Estimates, from a fitted model

Columns: ML-estimated mean atomic volume [Å³ per atom]; ML-estimated Debye temperature [kelvin]; ML-estimated coefficient of thermal conductivity [W/(cm K)]
Mo41Ni59 12.6 450 0.27
Sn3Sr 28 196 0.13
Cs2Ca2Cd3F12 16.8 278 0.012
Ga5Tm3O12 11.4 525 0.070
Cu13CrSi3S16 17.5 319 0.021
MnHo2CaO5 13.1 405 0.022
Ba2V4W3O18 13.0 365 0.019
Cu3K2As4O12Cl4 16.6 264 0.023
Pb2Bi4CdTm2O12 16.0 249 0.009
KRe4O8 12.1 387 0.053
InH18C9I3N9 13.0 210 0.020
RbH4C6N2Cl3O3 14.1 226 0.014
LiNiSe2O8 12.0 383 0.027
BiTbSr2O6 14.9 388 0.020
Sn3In6K2Te14 (No. 164) 35 140 0.0056
Sn2Zn6VZr3 17.4 326 0.09
K2Hg2Se3O12 15.7 218 0.012
MnAsSe 21 243 0.050
Fe4GaZn5CeGe7 15.6 348 0.024
Cu3Gd2P3F27 13.9 260 0.015
Cu4KAs3O12 12.6 364 0.027
CsO3 21 152 0.008
NaH2AsO4 11.7 342 0.019
AlSrSi4N5O3 12.1 672 0.050